Surrogate-model predictions

tetragonal FeNi(100)/tetragonal BaTiO₃(110) interface | estimated r2SCAN+rVV10 (remark: this method failed a lab check: work of separation) | work of separation 1.53 J m⁻²